Approximate values from a learned model for real and hypothetical materials (not first-principles results)

ML-r²SCAN+rVV10 run on a-LaZnSiOx (La:Zn:Si = 62:22:16) (remark: a learned potential made the glass) finished: formation energy E_f = -3.25 eV/atom
ML-DFT (r2SCAN) run on Fe–Nb–Co–P metallic glass (37 at.% Fe, 31 at.% Nb, 10 at.% Co and 22 at.% P) (remark: a learned potential made the glass) finished: formation energy E_f = -0.28 eV/atom
ML-r²SCAN+rVV10 run on a-Nb–N–H (71 at.% Nb, 23 at.% N and 6 at.% H, mass density 2.428 g cm⁻³) (remark: a learned potential made the glass) finished: formation energy E_f = -0.39 eV/atom
ML-r²SCAN+rVV10 run on a-SiBGeNbOx (Si:B:Ge:Nb = 35:29:19:17) (remark: a learned potential made the glass) finished: formation energy E_f = -2.57 eV/atom
ML-r²SCAN+rVV10 run on a-Al-Mg-O-N (cation ratio Al:Mg = 54:46, N/(N+O) = 0.47) (remark: a learned potential made the glass) finished: formation energy E_f = -2.13 eV/atom
ML-r²SCAN+rVV10 run on amorphous As45Ga39In16 oxide (remark: a learned potential made the glass) finished: formation energy E_f = -1.81 eV/atom
ML-r²SCAN+rVV10 run on amorphous Te88B12 oxide (remark: a learned potential made the glass) finished: formation energy E_f = -1.21 eV/atom
ML-r²SCAN+rVV10 run on amorphous Si79Ba12La5Al4 oxynitride with 17% N (remark: a learned potential made the glass) finished: formation energy E_f = -2.72 eV/atom
ML-DFT (r2SCAN) run on Fe–Zr–Co metallic glass (77 at.% Fe, 17 at.% Zr and 6 at.% Co) (remark: a learned potential made the glass) finished: formation energy E_f = 0.06 eV/atom
ML-r²SCAN+rVV10 run on a-Sn–Sb–Te (9 at.% Sn, 13 at.% Sb and 78 at.% Te) (remark: a learned potential made the glass) finished: formation energy E_f = 0.04 eV/atom
ML-r²SCAN+rVV10 run on a-SnGaHfOx (Sn:Ga:Hf = 67:19:14) (remark: a learned potential made the glass) finished: formation energy E_f = -2.06 eV/atom
ML-r²SCAN+rVV10 run on a-B0.524N0.476:H (37 at.% H, mass density 2.652 g cm⁻³) (remark: a learned potential made the glass) finished: formation energy E_f = -0.42 eV/atom
ML-r²SCAN+rVV10 run on a-Si-Mg-O-N (cation ratio Si:Mg = 59:41, N/(N+O) = 0.5) (remark: a learned potential made the glass) finished: formation energy E_f = -2.02 eV/atom
ML-DFT (r2SCAN) run on Ni–Al metallic glass (76 at.% Ni and 24 at.% Al) (remark: a learned potential made the glass) finished: formation energy E_f = -0.24 eV/atom
ML-r²SCAN+rVV10 run on amorphous Si41Hf29Al30 oxide (remark: a learned potential made the glass) finished: formation energy E_f = -3.23 eV/atom
ML-r²SCAN+rVV10 run on amorphous Y39B22Al20Si19 oxide (remark: a learned potential made the glass) finished: formation energy E_f = -3.31 eV/atom